Estimated by a model fitted to DFT

BaAu2O4 (112) (I41/a) with a lanthanum monotelluride (100) (Fm-3m) overlayer / ML-estimated r²SCAN+rVV10 (remark: this method failed a lab check: work of separation) / work of interfacial separation 3.89 J m⁻²
lead selenide (100) (Fm-3m) with a lead sulfide (111) (Fm-3m) overlayer / ML-estimated r²SCAN+rVV10 / work of interfacial separation 0.3 J m⁻²
ditantalum silicide (101) (I4/mcm) with a dinickel boride (101) (I4/mcm) overlayer / ML-estimated r²SCAN+rVV10 / work of interfacial separation 4.68 J m⁻²
FeNi3 (100) (Pm-3m) with a SrSn2As2 (0001) (R-3m) overlayer / ML-estimated r²SCAN+rVV10 / work of interfacial separation 1.83 J m⁻²